Estimated by a model fitted to DFT

formula  system  functional  result
monoclinic HfO2  Ba_Hf-Hf_i complex  ML-predicted HSE06  binding energy (positive if they attract) (Ba_Hf(-2) + Hf_i(+4) → Ba_Hf–Hf_i(+2)) 2.66 eV
3C-SiC  S_C-S_C complex  ML-HSE06  energy released by the reaction S_C(+2) + S_C(+2) + e⁻ → S_C–S_C(+3) -1.3 eV
corundum (Al2O3)  tin replacing an aluminum atom next to tellurium substituting for oxygen  ML-estimated HSE06  binding energy (positive if they attract) (between neutral defects) 0.62 eV